Estimates, from a fitted model

Table. ML-estimated hardness [GPa].
Yb<sub>3</sub>GaN, 5.1
AlSe, 1.82
Ir4Cu2O, 5.2
Al<sub>2</sub>Mo<sub>3</sub>, 9.7
ScRh<sub>3</sub>B<sub>0.24</sub>C<sub>0.76</sub>, 5.8
NiSRh, 2.67
Ho<sub>4</sub>ErAl<sub>8</sub>, 3.88
Sm<sub>2</sub>Mn, 1.47
TbSiRh<sub>3</sub>, 5.7
tetragonal MnGe<sub>2</sub> (I4<sub>1</sub>/amd), 4.17
FeAlAg2, 2.43
LaSr0.29Ba0.71NiO4, 7.1
ErIO, 3.10
PtCo<sub>2</sub>, 2.00
AgHgAsO3, 1.95
BaErAgSe<sub>3</sub>, 1.86
Hf<sub>2.19</sub>Ni<sub>2</sub>Sn<sub>0.81</sub>, 11.6
SrErCu0.8Mn0.2O3, 6.3
Tm<sub>2</sub>Ir<sub>4</sub>Pd<sub>2</sub>C, 7.3
Dy<sub>0.9</sub>Er<sub>0.1</sub>Mn<sub>2</sub>Si<sub>2</sub>, 5.7
FeCoNiSn, 3.15
Ti<sub>0.24</sub>V<sub>0.17</sub>Zr<sub>0.17</sub>Mn<sub>0.17</sub>Co<sub>0.1615</sub>Ni<sub>0.0085</sub>Fe<sub>0.08</sub>, 6.8
Hf<sub>2</sub>Yb<sub>3</sub>SnAl<sub>9</sub>C<sub>10</sub>, 10.3
YNiCuSi2, 6.4